Calculated results with some random noise added

α-quartz SiO2, K_{i}-C_{O} pair
functional: approximate HSE06 hybrid DFT
remark: C_O–K_i(+3) may not be converged; the host may rearrange around C_O–K_i(+3)
binding energy (> 0 is attractive) for p-type limit, EF = Ev: -0.55 eV